However they are worded, all statements below give machine-learned estimates of the named method's results, not calculations or measurements. Some random noise has been added.

For the film-substrate work of separation (including relaxation, with the impurity remaining on the surface where it is more stable) of Pb(111) on AlF₃(011̄2) (rhombohedral trifluoride structure) with 3.1 H atoms per square nanometre where the two meet (remark: not checked against measurements), surrogate r²SCAN yields 0.05 J m⁻².
If you need the relaxed work of separation for V(110)/Y₂O₃(110) (bixbyite structure) with B at 6.3 atoms per nm² between film and substrate (remark: this method failed a lab check: a work of adhesion's change between two substrates), surrogate r²SCAN+rVV10 gives about 2.0 J m⁻².
The binding energy Eb (> 0 is attractive) for neutral pair from neutral constituents for Ta on Si's site next to interstitial Ru in diamond cubic Si (Fd-3m), according to surrogate HSE, is 2.07 eV.
Based on surrogate HSE, the binding energy (isolated defects minus complex) for neutral defects for Co at a substitutional site adjacent to a Cu interstitial defect (Co_Si–Cu_i) in diamond cubic Si is estimated at 2.1 eV.
Modelling an interstitial Fe atom sitting between the Hf₂Pd film and the Si(100) surface (remark: an idealized interface) with surrogate r²SCAN, one finds that the segregation energy (dopant energy at the best interface site minus that inside the semiconductor) is -2.9 eV.
Our surrogate HSE estimate of the incremental binding energy (separate cluster and interstitial minus the combined complex, all neutral) for an extra Ru atom between lattice sites added to a vacant site bordered by four Sn in substitutional positions in diamond cubic Si (Fd-3m) is 2.1 eV.
